# Properties predicted by machine learning for known or invented materials

Q: What does ML-DFT-r2SCAN give for K<sub>3</sub>O<sub>6</sub>Sb<sub>2</sub>Sc in P-3m1?
A: The bulk modulus B is 55 GPa.

Q: What does ML-r2SCAN+rVV10 with HSE06 band edges give for Fm-3m Pd(111) on Fm-3m SrS(100) (remark: this method failed a lab check)?
A: The φ<sub>Bn</sub> is 1.32 eV.

Task: estimate the ML-DFT-r2SCAN result for a neutral vacancy on the O sublattice in BiO<sub>8</sub>RbSe<sub>2</sub> in P-3 (μ_O at the O-rich limit).
Answer: formation enthalpy 1.20 eV

Q: What does ML-r2SCAN+U give for Ba<sub>2</sub>CuO<sub>6</sub>Te in P-1?
A: The rigidity modulus is 44.1 GPa.

Task: estimate the ML-DFT-HSE06 result for LiCdFeF6 in P321.
Answer: electronic contribution to the dielectric constant 2.37

Task: estimate the ML-DFT-r2SCAN result for the (201) surface of CsTlSnSe2 in C2/m.
Answer: VBM depth below vacuum 3.63 eV

Task: estimate the ML-r2SCAN+U result for Ba2Ca3Sn10As10O45 in Pc.
Answer: effective mass of a hole (m*<sub>h</sub>) 5.3 mₑ

Task: estimate the ML-r2SCANh result for Sr5O9 in P-1.
Answer: formation energy per atom -2.17 eV atom⁻¹

Task: estimate the ML-r2SCAN with HSE06 band edges result for a Cd antisite on the Li site in wurtz-stannite CdLi<sub>2</sub>S<sub>4</sub>Si (at the defect's most favorable μ limit) (remark: further charges may be stable).
Answer: formation energy with the Fermi level at midgap 0.05 eV

Task: estimate the ML-r2SCAN+rVV10 result for the Ti<sub>3</sub>C<sub>2</sub>Cl<sub>2</sub>–HfS<sub>2</sub> monolayer interface.
Answer: W<sub>ad</sub> (unrelaxed) 0.24 J/m^2

Task: estimate the ML-DFT-HSE06 result for N<sub>4</sub>SeTi<sub>6</sub> in R-3m.
Answer: predicted band-gap energy 0.00 eV

Q: What does ML-DFT-r2SCAN give for the (112) surface of Sr2Y2Si2O in I4/mmm?
A: The γ<sub>surf</sub> is 0.94 J/m^2.

Q: What does an ML model of a learned potential give for non-crystalline Ta<sub>0.61</sub>Sc<sub>0.39</sub>O<sub>2.11</sub>?
A: The ρ is 6.04 g/cm^3.

Q: What does ML-DFT-r2SCAN give for PdAg2Zn6 in P-62m?
A: The predicted band-gap energy is 0.00 eV.

Task: estimate the ML-r2SCAN+rVV10 result for amorphous Se-Sb-In (15 at.% Sb and 7 at.% In, balance Se) (remark: a learned potential made the glass).
Answer: ΔE<sub>f</sub> -0.10 eV atom⁻¹

Q: What does ML-DFT-r2SCAN give for Co<sub>9</sub>Ni<sub>10</sub>P<sub>10</sub>Zr<sub>5</sub> in C2/m (remark: without LO-TO splitting)?
A: The highest-frequency Γ mode without LO–TO splitting is 456 cm-1.